{"compound": "GaAs1−xPx (x = 0.0625)/In0.4375Al0.1875Ga0.375As interface on a (001) GaAs substrate", "method": "ML-HSE06 + SOC", "remark": "this method failed a lab check", "valence band lineup (GaAs0.9375P0.0625 measured from In0.4375Al0.1875Ga0.375As) [eV]": -0.07}
{"compound": "Co4LuB4 (111) surface", "space_group": "P42/n", "method": "ML-DFT-r2SCAN", "electron work function [eV]": 4.45}
{"compound": "Ta2HfC3 (010) surface", "space_group": "Immm", "method": "ML-RPBE", "energy of adsorption of CO (GGA-RPBE) [eV]": -0.58}
{"compound": "WZn2", "space_group": "P6222", "method": "ML-DFT-r2SCAN", "modulus of rigidity [GPa]": 95}